Estimates for ideal, clean interfaces

crystal; theory; remark; ideal work of separation [J m-2]
P21/m ZrTe3(001) on F-43m GaAs(100); ML-estimated r2SCAN+rVV10; this method failed a lab check: work of separation; 0.47
P6422 TaSi2(10-10) on Pnma CoB(210); ML-estimated r2SCAN+rVV10; -; 3.57
Pt₂Si(100) deposited on BaO₂(001); ML-estimated r2SCAN+rVV10; this method failed a lab check: work of separation; 0.99
MgAl₂Se₄(0001) deposited on RuSb₂(010); ML-estimated r2SCAN+rVV10; -; 0.28
Mo₃Te₄(112̄0) deposited on Ta₃Al₂C(110); ML-estimated r2SCAN+rVV10; -; 1.95
BaO-terminated BaSnO₃(001) with a Cu(111) overlayer; ML-estimated r2SCAN+rVV10; this method failed a lab check: a work of adhesion's change between two substrates; 0.73
I41md TaP(001) on Fm-3m KF(100); ML-estimated r2SCAN+rVV10; this method failed a lab check: work of separation; 0.64
P63/mmc Ti3Al(0001) on P42/mnm SnO2(101); ML-estimated r2SCAN+rVV10; this method failed a lab check: work of separation; 5.37
ZrB₂(101̄1) deposited on zinc-blende BN(111)B; ML-estimated r2SCAN+rVV10; this method failed a lab check: work of separation; 3.1
Ta₂C(101̄0) deposited on TiSb₂(110); ML-estimated r2SCAN+rVV10; -; 3.43
ZrGe(001) deposited on VNi₃(101); ML-estimated r2SCAN+rVV10; -; 3.7
Si₂N₂O(110) deposited on InBO₃(101̄1); ML-estimated r2SCAN+rVV10; -; 1.7
BaNbO₃(110) deposited on V₂C(110); ML-estimated r2SCAN+rVV10; -; 2.83
Ti₂O(0001) deposited on Pt₂Ge(112̄1); ML-estimated r2SCAN+rVV10; -; 5.17
NbRu(101) deposited on Cu₂CdSnTe₄(101); ML-estimated r2SCAN+rVV10; this method failed a lab check: work of separation; 2.54
Pm-3n V3Sb(110) on Ibam Ba2ZnBi2(010); ML-estimated r2SCAN+rVV10; this method failed a lab check: work of separation; 1.71
Ta₂C(101̄0) deposited on SrMg₂Bi₂(101̄1); ML-estimated r2SCAN+rVV10; this method failed a lab check: work of separation; 2.13
Cmcm ScGe(010) on Im-3m Nb(110); ML-estimated r2SCAN+rVV10; -; 2.72
CaAgP(101̄0) deposited on CuNbO₃(110); ML-estimated r2SCAN+rVV10; -; 1.38
SnWO₄(010) deposited on MgB₉N(0001); ML-estimated r2SCAN+rVV10; -; 0.92
Ta₃B₂(111) deposited on YGe(001); ML-estimated r2SCAN+rVV10; -; 2.96
Ti₅Si₄(100) deposited on Nb₄O₅(201); ML-estimated r2SCAN+rVV10; -; 2.72
TaN(101̄0) (P6̄m2) deposited on Zr(101̄0); ML-estimated r2SCAN+rVV10; -; 3.56
NdAlO₃(112̄0) deposited on Y₂O₃(110); ML-estimated r2SCAN+rVV10; -; 1.77
Cu(100) deposited on PdAs₂(110); ML-estimated r2SCAN+rVV10; -; 2.1
NdZn(110) deposited on Ru(101̄0); ML-estimated r2SCAN+rVV10; -; 3.84
LaMg(100) deposited on BaGeO₃(001); ML-estimated r2SCAN+rVV10; this method failed a lab check: work of separation; 0.82
VB₂(101̄1) deposited on CaAgP(101̄0); ML-estimated r2SCAN+rVV10; this method failed a lab check: work of separation; 2.1
Co₂Si(001) deposited on Si₂N₂O(110); ML-estimated r2SCAN+rVV10; this method failed a lab check: work of separation; 1.99
Cu(111) deposited on Ni₃C(112̄3); ML-estimated r2SCAN+rVV10; -; 3.65
Pmmn Ag3Sn(100) on P63/mmc Zr(0001); ML-estimated r2SCAN+rVV10; -; 2.81
Nb(110) deposited on ZnGa₂O₄(110); ML-estimated r2SCAN+rVV10; this method failed a lab check: work of separation; 3.05